Surrogate-model predictions

| crystal | space group | case | method | result |
|---|---|---|---|---|
| wurtzite ZnO | - | interstitial Li atom as a nearest neighbour of one B atom in place of a host Zn atom | ML-predicted HSE06 | complex binding energy for total charge +2 -0.22 eV |
| anatase TiO2 | I41/amd | In on the Ti sublattice with B occupying one Ti site as its nearest neighbour | ML-predicted HSE06 | binding energy (positive if they attract) (between neutral defects) 0.96 eV |
| wurtzite GaN | P63mc | La on Ga's site next to a vacancy of N | estimated HSE06 | association energy for La_Ga(0) + v_N(+3) → La_Ga–v_N(+3) 1.42 eV |
| α-quartz SiO2 | - | lithium in place of one silicon atom paired with an iron atom at an interstitial site | ML-HSE06 | complex binding energy for total charge +1 4.28 eV |
| baddeleyite-type HfO2 | - | complex of a niobium atom occupying a hafnium site and a copper atom at an interstitial site | estimated HSE06 | binding energy of the neutral pair 1.23 eV |
| 4H-SiC | P63mc | Re substituting for C beside B replacing a C atom | ML-HSE06 | energy gain upon B_C(-1) + Re_C(+1) → B_C–Re_C(0) 0.79 eV |
| hexagonal La2O3 | - | V_La-Cr_i pair | ML-HSE06 | binding energy of the +1 complex 4.27 eV |
| rutile GeO2 | - | B at a site normally held by Ge with substitutional Ga on the O site as its nearest neighbour | estimated HSE06 | complex binding energy, B_Ge(-1) + Ga_O(+1) → B_Ge–Ga_O(0) 1.98 eV |
| HfZrO4 | Pc | Al on Zr's site next to Ta on Zr's site, an ordered alloy | ML-estimated HSE06 | binding energy in the neutral charge state 4.02 eV |
| monoclinic ZrO2 | P21/c | Al_Zr-Ba_Zr complex | ML-predicted HSE06 | energy lowering upon pairing, Al_Zr(-1) + Ba_Zr(-2) → Al_Zr–Ba_Zr(-3) 0.57 eV |
| wurtzite AlN | P63mc | As on N's site next to Mo on Al's site | ML-predicted HSE06 | pair binding energy (As_N(0) + Mo_Al(+2) → As_N–Mo_Al(+2)) 0.85 eV |
| bixbyite Sc2O3 | - | Li_Sc substitution next to Y on the Sc site | ML-HSE06 | E_B (neutral) 0.42 eV |